Learned estimates of DFT results for materials that may not exist (not calculations)

When Sc3GaO [C2/m] is calculated with ML-r²SCAN, the predicted E_gap is 0.0 eV. We ran ML-r2SCAN+rVV10 on the (20-1) face of sodium cadmium gallium antimonide (NaCdGaSb2) [P2/m] and found that its γ_surf is 0.4 J m-2. We ran ML-r²SCAN on Ag2ZnSiTe3S [Cm] and found that its isotope-pure κph at T = 300 K, averaged over directions (BTE, r2SCAN) is 0.9 W/m·K. We ran ML-HSE on Cs3Np2OCl10 [C2/m] and found that its formation energy from the elements is -2.2 eV atom⁻¹.